Output of a DFT surrogate for real and hypothetical materials:

LaYB$_{6}$H$_{24}$ in #202 by ML-r²SCAN -> ion-clamped dielectric constant (r²SCAN) 2.89
a-(SiO$_{2}$)$_{0.758}$(Ta$_{2}$O$_{5}$)$_{0.13}$(La$_{2}$O$_{3}$)$_{0.112}$ by an ML model of a learned potential -> mass density ρ$_{m}$ 4.08 g/cm^3